Machine-learning estimates, not calculations

Calculations on interstitial Ga with the K interstitial as its nearest neighbour in wurtzite GaN in P63mc with surrogate HSE06 yield a pair binding energy for a Fermi level at the conduction band's bottom of 0.28 eV.